Estimated by a model fitted to DFT

crystal, theory, remark, ideal work of separation [J/m2]
Im-3m Mo(100) on P42/mnm TaO2(100), ML-r2SCAN+rVV10, -, 2.4
Fm-3m Fe3Al(100) on R-3m RbHoS2(0001), ML-r2SCAN+rVV10, this method failed a lab check: work of separation, 0.3
LiPb(112̄0) with a CaTi₂O₄(010) overlayer, ML-r2SCAN+rVV10, -, 1.3
ZrGe₂(010) with a ScGe₂(010) overlayer, ML-r2SCAN+rVV10, -, 3.7
R-3m KErTe2(10-14) on R-3c GaBO3(10-11), ML-r2SCAN+rVV10, -, 1
FeSi(110) with a TiC(100) overlayer, ML-r2SCAN+rVV10, this method failed a lab check: work of separation, 3
TiTe₂(0001) with a RuO₂(110) overlayer, ML-r2SCAN+rVV10, -, 0.4
ZnSe(111)A with a RbLuSe₂(0001) overlayer, ML-r2SCAN+rVV10, -, 0.3
Hf₂Te(001) with a MoSi₂(110) overlayer, ML-r2SCAN+rVV10, -, 1.8
Cu(111) bonded to rock salt-structured ScN(001), ML-r2SCAN+rVV10, this method failed its lab check, 1.6
TlBiS₂(101̄4) with a Re(101̄0) overlayer, ML-r2SCAN+rVV10, this method failed a lab check: work of separation, 2.4
TiB(001) with a Ti(101̄0) overlayer, ML-r2SCAN+rVV10, -, 5.6
NbAu₂(112̄0) with a NiGe(001) overlayer, ML-r2SCAN+rVV10, -, 3
MoN(101̄0) with a Mn₂Au(110) overlayer, ML-r2SCAN+rVV10, -, 2.9
Fm-3m Th(100) on P-6m2 WC(11-20), ML-r2SCAN+rVV10, -, 3.8
I4/mmm WSi2(001) on P63/mmc Hf2S(10-10), ML-r2SCAN+rVV10, -, 2.6